Machine-learning estimates for possibly hypothetical materials (not calculations)

Calculations on I in Ru at 800 K with ML-r2SCAN meta-GGA yield a free energy of segregation to grain boundaries of -1.41 eV.

Calculations on Zn dissolved in Co (hcp) at 450 K with ML-r2SCAN meta-GGA yield a free energy of segregation to grain boundaries of -0.13 eV.

Calculations on Cd solute in Mo at 450 K with ML-r2SCAN meta-GGA yield a free energy of segregation to grain boundaries of -1.03 eV.

Calculations on W solute in Pd at 450 K with ML-r2SCAN meta-GGA yield a free energy of segregation to grain boundaries of -0.17 eV.

Calculations on Pt solute in Ti at 500 K with ML-r2SCAN meta-GGA yield a free energy of segregation to grain boundaries of -0.43 eV.

With ML-r2SCAN meta-GGA, we obtain for Se solute in Al at 500 K a free energy of segregation to grain boundaries of -0.92 eV.

Calculations on Si solute in Ni at 900 K with ML-r2SCAN meta-GGA yield a free energy of segregation to grain boundaries of -0.38 eV.

Calculations on Br solute in Al at 750 K with ML-r2SCAN meta-GGA yield a free energy of segregation to grain boundaries of -1.61 eV.